Estimates, from a fitted model

Columns: ML-estimated bulk modulus [gigapascals]; ML-estimated maximum zone-centre phonon frequency [cm⁻¹]; ML-estimated linear expansion coefficient [×10⁻⁶ K⁻¹]; ML-estimated Young's modulus [GPa]; ML-estimated Debye temperature [K]
Ca3As3N7, 106 994 9 150 490
PdMnBaO3, 86 615 11 100 310
RbAsO3 (space group P2_1/c, #14), 26.2 942 29 34 250
Rb2SeI6, 13.6 187 43 15 110
Sn6Ge23 (space group Fm-3m, #225), 68 263 8 90 290
PdHgPr (space group Pnma, #62), 80 158 16 70 180
Ga0.9Sn0.1Pd, 139 242 15 140 300
Bi13O2, 44.3 213 16 42 120
Cd2Si (space group Fm-3m, #225), 63 202 16 80 270
Mg2Ce, 37.7 243 16 48 240
PdSiRh, 201 391 11 200 350
Tl2GeS3, 20.7 398 20 23 140
Na0.2Ag0.8TaGeO5 (space group C2/c, #15), 102 977 6.1 100 330
Pr0.94Gd0.06, 30.2 130 11 39 150
HgScI5, 12.4 243 23 18 110
NbGeTe, 45.3 275 12 90 240
PdSnCu3, 131 236 17 130 280
CoLiS2 (space group C2/m, #12), 68 420 15 100 400
La2Te3O12, 102 818 9 120 360
Mg0.21Mn0.79Cr2O4 (space group Fd-3m), 198 682 5.6 180 570
FeSb3Pt5, 161 201 12 110 200
Mo2Sr4O9, 113 786 12 140 420
MgS2, 68 482 12 100 450
SrAl2C1.94N0.06, 118 670 9 220 630
SeHO2, 22.6 2041 30 31 250
Cu2O3, 123 640 7.9 140 460
PSBr, 11.9 536 28 20 160
InNaGe3O8, 88 937 8 100 410
Rh2Ag3CoO6, 159 648 6.7 110 300
BGeH9C2, 9.9 3085 30 14 280
Bi0.92Cr1.08O3, 136 685 8 190 410
Ge12Fe7Mg, 130 336 15 180 420